ML estimates (not simulated directly).

At the ML-r2SCAN+rVV10 with HSE06 band edges level, a palladium-for-antimony substitution (Pd_Sb) in CaZn2Sb2 (P-3m1) (remark: further charges may be stable) shows an acceptor level (-/0) below E_c of 0.40 eV.
According to ML-DD-RSH-CAM, a fluorine monovacancy (V_F) in Ba2TeF2 (I4/mmm) (remark: further charges may be stable) has an acceptor level (-/0) below E_c of 0.45 eV.
According to ML-HSE, a copper monovacancy (V_Cu) in Mg2Cu4Ge2TeSe3S4 (Fmm2) (remark: further charges may be stable) has an acceptor level (-/0) below E_c of 1.40 eV.
According to ML-HSE, a selenium-for-arsenic substitution (Se_As) in ordered In0.875Al0.125As (F-43m) (remark: further charges may be stable) has an acceptor level (-/0) below E_c of 0.01 eV.
At the ML-r2SCAN+rVV10 with HSE06 band edges level, O on S's site in GaS (P-6m2) (remark: further charges may be stable) shows an acceptor level (-/0) below E_c of 0.07 eV.
At the ML-r2SCAN+rVV10 with HSE06 band edges level, Mn on Al's site in AlSb (P63mc) (remark: further charges may be stable) shows an acceptor level (-/0) below E_c of 1.56 eV.
According to ML-r2SCAN with HSE06 band edges, a magnesium-for-gallium substitution (Mg_Ga) in Cu2Ga2SeS3 (C2) (remark: further charges may be stable) has an acceptor level (-/0) below E_c of 1.89 eV.
At the ML-HSE level, N on S's site in Ba5Se4S (Immm) (remark: further charges may be stable) shows an acceptor level (-/0) below E_c of 1.03 eV.